Surrogate-model predictions

{"compound": "cubic Ti3AlC(111) on top of tetragonal VNi3(112)", "method": "estimated r2SCAN+rVV10", "ideal work of separation (W_sep) [J/m^2]": 4.9}